Task: estimate the ML-r2SCAN+rVV10 with HSE06 band edges result for Zn(0001) on Mg-ended KMgF3(001) (cubic perovskite structure).
Answer: Schottky barrier height for electrons 4.55 eV